Estimates for ideal, clean interfaces

Formula  Functional  Remark  Result
FeCo(110) [Pm$\bar{3}$m] deposited on Ti$_5$Al$_2$C$_3$(0001) [R$\bar{3}$m]  ML-estimated r²SCAN+rVV10  -  work of separation per unit area 4.94 J m-2
Ta(110) on VB(101) (CrB structure)  ML-estimated r²SCAN+rVV10  this method has passed no lab check, and failed one on pairs that react  interface separation energy 5.08 J m-2
Ibam SiSe2(100) on P63/mmc AgCoO2(0001)  ML-estimated r²SCAN+rVV10  -  work of separation per unit area 0.57 J m-2
CaF$_2$(110) [Fm$\bar{3}$m] deposited on AlInP$_2$(112) [P$\bar{4}$m2] [zincblende (110)]  ML-estimated r²SCAN+rVV10  -  work of separation per unit area 1.1 J m-2
LaCd(100) [Pm$\bar{3}$m] deposited on TbN(100) [Fm$\bar{3}$m]  ML-estimated r²SCAN+rVV10  this method failed a lab check: work of separation  work of separation per unit area 1.75 J m-2
P-3m1 SrMg2Sb2(0001) on Fd-3m Ge(110)  ML-estimated r²SCAN+rVV10  -  work of separation per unit area 0.92 J m-2
LaZn(110) [Pm$\bar{3}$m] deposited on HfMo$_2$(110) [Fd$\bar{3}$m]  ML-estimated r²SCAN+rVV10  -  work of separation per unit area 3.3 J m-2
Li$_2$Te(111) [Fm$\bar{3}$m] deposited on NaYS$_2$(0001) [R$\bar{3}$m]  ML-estimated r²SCAN+rVV10  -  work of separation per unit area 0.68 J m-2
ZrB$_2$(10$\bar{1}$1) [P6/mmm] deposited on TiO$_2$(110) [P4$_2$/mnm]  ML-estimated r²SCAN+rVV10  this method failed a lab check: work of separation  work of separation per unit area 1.55 J m-2
Pm-3m TlCl(100) on Cmcm Ta3N5(110)  ML-estimated r²SCAN+rVV10  -  work of separation per unit area 0.48 J m-2
P6/mmm CoSn(0001) on P-31m PbSb2O6(11-20)  ML-estimated r²SCAN+rVV10  this method failed a lab check: work of separation  work of separation per unit area 2.54 J m-2
CoAl(110) [Pm$\bar{3}$m] deposited on Cu$_2$CdSiTe$_4$(110) [I$\bar{4}$2m]  ML-estimated r²SCAN+rVV10  this method failed a lab check: work of separation  work of separation per unit area 1.36 J m-2
R-3m LiPb(10-11) on R-3m HgIn(11-20)  ML-estimated r²SCAN+rVV10  -  work of separation per unit area 1.11 J m-2
In(001) [I4/mmm] deposited on BAs(110) [F$\bar{4}$3m]  ML-estimated r²SCAN+rVV10  this method failed a lab check: work of separation  work of separation per unit area 1.23 J m-2
IrP$_3$(100) [Im$\bar{3}$] deposited on CsPbCl$_3$(100) [Pm$\bar{3}$m]  ML-estimated r²SCAN+rVV10  -  work of separation per unit area 0.38 J m-2
ZrO$_2$(100) (polar orthorhombic hafnia type)–Co(0001) interface  ML-estimated r²SCAN+rVV10  this method failed a lab check: a work of adhesion's change between two substrates  interface separation energy 1.48 J m-2
P63/m Ti3Se4(10-10) on Pnma TiSi(110)  ML-estimated r²SCAN+rVV10  -  work of separation per unit area 1.71 J m-2
P3121 IrGe4(10-10) on P-3m1 CaI2(0001)  ML-estimated r²SCAN+rVV10  this method failed a lab check: work of separation  work of separation per unit area 0.29 J m-2
C2/m Hf2Te(001) on I4/m Nb5Te4(110)  ML-estimated r²SCAN+rVV10  -  work of separation per unit area 1.42 J m-2
RhSi(100) [P2$_1$3] deposited on LaTe(100) [Fm$\bar{3}$m]  ML-estimated r²SCAN+rVV10  -  work of separation per unit area 2.03 J m-2
TaNi$_3$(001) [Pmmn] deposited on GaN(11$\bar{2}$0) [P6$_3$mc]  ML-estimated r²SCAN+rVV10  this method failed a lab check: work of separation  work of separation per unit area 2.41 J m-2
Im-3m Cr(100) on P4/mmm NbIr(110)  ML-estimated r²SCAN+rVV10  -  work of separation per unit area 4.27 J m-2
rutile-structured MgF$_2$(110)–La(001) interface  ML-estimated r²SCAN+rVV10  this method failed a lab check: a work of adhesion's change between two substrates  interface separation energy 0.7 J m-2
Fd-3m ScNi2(100) on P6/mmm YB2(10-11)  ML-estimated r²SCAN+rVV10  -  work of separation per unit area 3.43 J m-2